Estimates, from a fitted model

For each compound: ML-estimated fundamental band gap [eV]; ML-estimated coefficient of thermal conductivity [W/(m K)]; ML-estimated modulus of compression [GPa]; ML-estimated Debye temperature [K]
Te5AgGa3 | 1.19, 1.42, 37.5, 194
Al₀.₇₄In₀.₂₆N (space group P6₃mc) | 3.89, 21.2, 180, 684
Ce₂CuKSe₄ | 1.56, 1.21, 41.1, 202
Ba₂Mg(NdO₃)₂ | 4.90, 1.78, 108, 372
Sr₀.₁Ca₁.₉Si | 1.34, 1.58, 40.6, 357
GeTeRh | 0.80, 8.3, 122, 350
Sn0.4TePd0.6Se4 | 0.92, 1.25, 31.5, 183
Cr₂SiS₄ | 1.73, 2.11, 47.2, 347
Gd₃MnAlSiO₁₀ | 2.96, 2.01, 175, 504
MnPSe | 1.34, 8.1, 52, 305
SnCeCuTe₃ | 0.68, 0.95, 38.1, 184
Pb0.96Ba0.04Se | 0.27, 1.44, 51, 168
Ga₀.₅₄Fe₁.₄₆O₃ | 2.23, 8.5, 209, 581
Ge0.273Sn0.641Mn0.086S0.1Te0.9 | 0.49, 0.63, 34.0, 180
CsSb(SeO₄)₂ | 4.03, 1.82, 25.2, 234
Mo₀.₉₇₆Ga₀.₀₂₄S₂ | 1.81, 63, 53, 310